Estimated by a model fitted to DFT

{"formula": "BN", "sg": "F-43m", "case": "Hf on B's site next to O on N's site", "xc": "ML-predicted HSE06", "remark": "shallow levels aren't counted", "+2/+1 thermodynamic level (from VBM) [eV]": 3.44}